Machine-learning estimates, not calculations

Q: What does ML-estimated r2SCAN+rVV10 give for CsCl-type TiTc(111) on a cubic GaP(111)B substrate (remark: this method failed a lab check: work of separation)?
A: The interfacial work of separation is 4.3 J m-2.

Task: estimate the ML-estimated r2SCAN+rVV10 result for tetragonal V8N(100) on a cubic ZrO2(110) substrate (remark: this method failed a lab check: work of separation).
Answer: interfacial work of separation 2.6 J m-2

Task: estimate the ML-estimated r2SCAN+rVV10 result for hexagonal YSi2(11-20) on a trigonal MgBr2(0001) substrate (remark: this method failed a lab check: work of separation).
Answer: interfacial work of separation 0.3 J m-2

Task: estimate the ML-estimated r2SCAN+rVV10 result for B2 TlCl(110) on an orthorhombic Sc2S3(001) substrate.
Answer: interfacial work of separation 0.9 J m-2

Task: estimate the ML-estimated r2SCAN+rVV10 result for cubic HfRu(100) on a face-centered cubic Pt(100) substrate.
Answer: interfacial work of separation 6.6 J m-2

Q: What does ML-estimated r2SCAN+rVV10 give for Pm-3m TbHg(100) on Fm-3m MgO(100) (remark: this method failed a lab check: work of separation)?
A: The interfacial work of separation is 0.8 J m-2.

Task: estimate the ML-estimated r2SCAN+rVV10 result for Fm-3m Fe3Al(110) on Fm-3m Ag(111).
Answer: interfacial work of separation 2.7 J m-2

Task: estimate the ML-estimated r2SCAN+rVV10 result for cubic AgBr(100) on a trirutile-type MgTa2O6(100) substrate.
Answer: interfacial work of separation 0.4 J m-2

Q: What does ML-estimated r2SCAN+rVV10 give for TiSi2(010) (Cmcm) on a cubic Nb3Sn(100) substrate?
A: The interfacial work of separation is 3.5 J m-2.

Task: estimate the ML-estimated r2SCAN+rVV10 result for hexagonal MoN(11-20) on a rhombohedral B13C2(0001) substrate.
Answer: interfacial work of separation 4.4 J m-2

Task: estimate the ML-estimated r2SCAN+rVV10 result for hexagonal Ti(10-10) on a hexagonal Hf(10-11) substrate.
Answer: interfacial work of separation 3.9 J m-2

Task: estimate the ML-estimated r2SCAN+rVV10 result for the tetragonal zirconia-type ZrO2(001)–Sr(001) interface (remark: this method failed a lab check: a work of adhesion's change between two substrates).
Answer: interfacial work of separation 1.2 J m-2

Q: What does ML-estimated r2SCAN+rVV10 give for hexagonal Ta3AlC2(0001) on a monoclinic Pt3Si(110) substrate?
A: The interfacial work of separation is 5.4 J m-2.

Q: What does ML-estimated r2SCAN+rVV10 give for R-3m SrCN2(01-12) on Ia-3 Pr2O3(110)?
A: The interfacial work of separation is 1.2 J m-2.

Task: estimate the ML-estimated r2SCAN+rVV10 result for P4/nmm BiOF(001) on P-3m1 Tm2O2S(0001).
Answer: interfacial work of separation 0.9 J m-2

Task: estimate the ML-estimated r2SCAN+rVV10 result for hexagonal K3P(10-10) on an orthorhombic Ge2ON2(100) substrate.
Answer: interfacial work of separation 2.1 J m-2

Task: estimate the ML-estimated r2SCAN+rVV10 result for I4/mcm RbN3(001) on P63cm YInO3(10-10).
Answer: interfacial work of separation 0.7 J m-2

Task: estimate the ML-estimated r2SCAN+rVV10 result for hexagonal Sm(0001) on a cubic LaRh2(111) substrate.
Answer: interfacial work of separation 2.6 J m-2

Q: What does ML-estimated r2SCAN+rVV10 give for cubic Sr3SnO(100) on a monoclinic HfSe3(001) substrate (remark: this method failed a lab check: work of separation)?
A: The interfacial work of separation is 1.6 J m-2.

Task: estimate the ML-estimated r2SCAN+rVV10 result for trigonal HfTe2(0001) on a rhombohedral Ti5Al2C3(0001) substrate.
Answer: interfacial work of separation 1.9 J m-2

Q: What does ML-estimated r2SCAN+rVV10 give for the Y2Si2O7(111)–In(101) interface (remark: this method failed a lab check: a work of adhesion's change between two substrates)?
A: The interfacial work of separation is 0.5 J m-2.

Task: estimate the ML-estimated r2SCAN+rVV10 result for Imma BaPbO3(100) on P63/m Ba4Ta2O9(10-10).
Answer: interfacial work of separation 0.7 J m-2

Task: estimate the ML-estimated r2SCAN+rVV10 result for NaCl-type TbAs(100) on a tetragonal HfSiS(001) substrate.
Answer: interfacial work of separation 0.5 J m-2

Task: estimate the ML-estimated r2SCAN+rVV10 result for FeB-type ZrGe(001) on a cubic RuSi(100) substrate (remark: this method failed a lab check: work of separation).
Answer: interfacial work of separation 2.9 J m-2